Estimates, from a fitted model

For each compound: ML-estimated Debye θ [K]; ML-estimated enthalpy of formation [eV/atom]; ML-estimated atomic volume [Å³]; ML-estimated thermal conductivity [W m⁻¹ K⁻¹]
CoS1.84Se0.16 = 442, -0.53, 14.6, 6.3
SrAl0.87Ga0.13Ge = 268, -0.55, 25, 10.6
Ni0.9Mn0.1 = 447, -0.09, 11.2, 79
Rb2BaGeSe4 = 162, -1.4, 33, 0.77
Ce2Mn3Sr9P7 = 264, -1.1, 27, 1.36
orthorhombic LaRhGe (No. 62) = 247, -0.9, 21, 3.76
CeW6S8 = 276, -0.9, 18.5, 2.95
YS3 = 296, -1.6, 21, 4.08
Sr2CoTe0.24Mo0.76O6 = 414, -2.4, 12.4, 2.06
Sr0.04Eu0.96Ge2Au2 = 186, -0.51, 21, 19.2
NdTa2P2 = 337, -1.1, 18.4, 15.4
Na0.4K1.6S3 = 237, -1.0, 27, 1.05
tetragonal PrNi2Pt2 (No. 139) = 259, -0.59, 16.4, 25.6
LaCo3P = 327, -0.65, 14.8, 7.5
Zr7Fe3B8 = 574, -0.76, 12.4, 14.3
Zr5SnSb2 = 257, -0.8, 22, 5.0
triclinic Ga3P2Rh (No. 1) = 358, -0.57, 16.6, 5.8
SrGa13 = 266, -0.17, 19.5, 24.0
Al4CoSi3 = 559, -0.26, 15.8, 31.7
Pb1.89Bi0.11Pd = 156, -0.26, 23, 14.3
YCoB4 = 781, -0.65, 9.6, 22.1
SrBeGeO4 = 493, -2.8, 12.8, 3.59
tetragonal CeCu2.2Si0.24Ge1.76 (No. 139) = 316, -0.54, 17.3, 14.1
CsGe2Ru2 = 192, -0.22, 25, 5.8
CaSi4Pt9 (I4/mcm) = 258, -0.76, 15.6, 13.9
Sr2ZnO3 = 405, -2.7, 15.0, 2.46
PrFeP3 = 436, -0.9, 17.1, 3.24
Na3TbAs2 = 289, -0.9, 23, 1.90
GdRe2C2 = 347, -0.29, 13.8, 19.2
Dy5(RuSb)2 = 212, -0.8, 24, 3.40
O2AuI = 157, -0.19, 18.1, 1.88
Ca2AuF7 = 307, -2.9, 14.0, 1.61